Machine-learning estimates, not calculations

We ran surrogate HSE06 on In on Ga's site next to K on Ga's site in wurtzite GaN (space group P63mc) (remark: shallow levels aren't counted) and found that its (-1/-2) double acceptor level above the valence band is 1.39 eV.
When the (O_Si + Cl_C) complex in 4H-silicon carbide is calculated with ML-HSE06, the complex binding energy for (Cl_C–O_Si)^+2 from Cl_C^+2 + O_Si^0 (positive means attraction) is 3.36 eV.
We ran ML-HSE06 on the (O_i + Te_O) complex in monoclinic hafnia (remark: shallow levels aren't counted) and found that its (0/-2) transition level below the conduction band is 2.55 eV.